Properties predicted by machine learning for materials that may not exist.

formula; space group; system; method; surface energy σ [J m-2]
GaIrRuV (110) surface; F4̄3m; -; ML-r²SCAN; 2.0
AlCoTc (100) surface; I4mm; -; ML-r²SCAN; 2.6
GdNbO4; P-1; (010) surface; ML-r²SCAN; 0.9
FeMn₄Pd₂Rh₃ (001) surface; P4̄m2; -; ML-r²SCAN; 2.0
Mg₂₆O₂₅ (103) surface; Pmmm; -; ML-r²SCAN+rVV10; 1.2
ordered GaTe₀.₅Se₀.₅ (0001) surface; R3m; -; ML-r²SCAN; 0.0
Mn15Pd16Ag; Fm-3m; (321) surface; ML-r²SCAN; 1.7
TaNi14Zn; P4/mmm; (110) surface; ML-r²SCAN; 2.4